Approximate values from a learned model (not calculations).

ML-r2SCAN+rVV10 predicts that the (0 4 1) NpLiRbTe$_{3}$ surface (Cmcm) has an ionisation energy of 4.49 eV.
ML-r2SCAN+rVV10 predicts that the (0 4 1) Ba$_{4}$GeTe$_{2}$ surface (Pbam) has an ionisation energy of 2.56 eV.
ML-r²SCAN predicts that the (0001) surface of YTiB2CN3 (R32) has an ionisation energy of 3.28 eV.
ML-r²SCAN gives the (1 0 0) GdCsTe$_{4}$ surface (P4/nbm) an ionisation energy of 4.14 eV.
ML-r2SCAN+U gives the (10$\bar{1}$0) MnCuO$_{2}$ surface (P6$_{3}$/mmc) an ionisation energy of 5.24 eV.
ML-r²SCAN gives the (0 1 0) C$_{14}$H$_{17}$IO$_{3}$ surface (P$\bar{1}$) an ionisation energy of 5.32 eV.
ML-r2SCAN+U gives the (0 1 0) Co$_{2}$Cu$_{2}$O$_{5}$ surface (Pna2$_{1}$) an ionisation energy of 5.91 eV.
ML-r²SCAN predicts that the (1 0 1) ZnSrS$_{2}$ surface (Pnma) has an ionisation energy of 5.08 eV.